Estimates, from a fitted model

For each compound: ML-estimated band-gap energy [eV]; ML-estimated Debye characteristic temperature [K]
Ca3Al2P4: 2.00 414
NdAgP4Pd2S8: 1.77 244
K3Ta2As0.5In0.5S11: 2.18 202
EuY2Se4: 1.72 234
GaLa25O39: 5.49 362
Li5PSb2S3O19: 5.34 433
Sn0.6Co0.4S2: 1.35 278
Al0.5In0.5N: 2.86 557
SrBiTe3: 0.32 168
Ag1.8Se0.8O0.2 [Fm-3m, cubic]: 0.62 150
Ba2MoO5 [C2/m, monoclinic]: 3.55 301
RuBr2.1Cl0.9: 1.19 148
K2Na3ScO4 [Pnnm, orthorhombic]: 4.15 428
LuCu2O4: 1.10 420
KZnSbSe3: 1.75 169
I2O7 [C2/c, monoclinic]: 3.06 271
Sr6Ta3CrGa4O21: 3.31 472
In0.9Cu1.1Se2.3: 1.00 214
Sr0.97Cr0.03Zn2As2: 0.89 286
PZn2BiO6: 3.31 356
Mo0.54W0.46S2: 2.00 285
AgSiS3: 2.64 212
Zn2PbO4: 2.12 340
BC0.08N0.92: 5.39 1251
AgGaAsS2: 2.04 234
In1.76Al0.24S3: 2.27 256
La20Mo11.94Ti0.06Cl4O63: 3.07 346
Sr0.9Fe0.1O: 3.14 403
La3Tm3Ga4SnS16: 2.28 279
La2Mn0.96Ni0.04CoO6 [R-3, rhombohedral]: 1.15 386
Sr2ScCuPO3: 1.71 382
RbYTe3O8 [R-3, rhombohedral]: 3.48 245